Estimates from a network trained on simulations for known or invented materials.

Crystal & Space group & System & Method & VBM depth below vacuum [eV] \\
\hline
MgBe$_{8}$C$_{3}$N$_{2}$(10-10) slab & P-3m1, no. 164 & - & ML-DFT-r2SCAN & 3.51 \\
BaZn$_{6}$B$_{12}$O$_{25}$(102) slab & P2$_{1}$2$_{1}$2$_{1}$, no. 19 & - & ML-r2SCAN+U+rVV10 & 6.30 \\
NaCaRhH$_{6}$(331) slab & F-43m, no. 216 & - & ML-DFT-r2SCAN & 5.28 \\
Cs4K6Li5In5P10 & Ibam & (101) surface & ML-DFT-r2SCAN & 2.83 \\
Ra2RuH6 & Fm-3m & (111) surface & ML-r2SCAN+rVV10 & 2.65 \\
Zn$_{2}$MoF$_{6}$(001) slab & P4$_{2}$/mnm, no. 136 & - & ML-r2SCAN+U & 5.24 \\
NaIrS$_{2}$(0001) slab & P-3m1, no. 164 & - & ML-DFT-r2SCAN & 1.61 \\
Cs6In3As5 & Cmce & (100) surface & ML-DFT-r2SCAN & 2.23 \\
Ni$_{2}$MoO$_{4}$(010) slab & C2/c, no. 15 & - & ML-DFT-r2SCAN & 4.77 \\
CdB$_{2}$O$_{4}$(001) slab & Pbcn, no. 60 & - & ML-DFT-r2SCAN & 6.73 \\
Cd(IO$_{3}$)$_{2}$(001) slab & P2$_{1}$2$_{1}$2$_{1}$, no. 19 & - & ML-r2SCAN+rVV10 & 7.20 \\
VCuAs12S12 & Pnma & (001) surface & ML-r2SCAN+rVV10 & 5.31 \\